Rough figures, taken from calculations and perturbed at random.

For reference, the approximate HSE06 + SOC CBM of AlAs0.3125P0.6875 relative to Al0.75Ga0.25P for the junction between AlGaP (Al content 75%) and AlAsP (P content 68.75%) grown on GaP(001) is -0.17 eV.
Evaluating the transition level ε(1+/0) measured from the VBM for the Zn vacancy in zincblende ZnSe (No. 216) (remark: the host may rearrange around v_Zn(+1)) with approximate r²SCAN gives -0.35 eV.
The approximate r²SCAN E_bind for Si_Sc′ + V_Sc′′′ -> (Si_Sc-V_Sc)′′′′ (positive = bound) for a defect pair of the Sc vacancy and Si replacing Sc in cubic Sc2O3 is about 0.4 eV.
We report the approximate HSE E_bind for neutral pair from neutral constituents (positive = bound) for a defect pair of Lu replacing Hf and Lu replacing Hf in monoclinic HfO2 (No. 14) (remark: the host may rearrange around Lu_Hf–Lu_Hf(0)) as 1.5 eV.
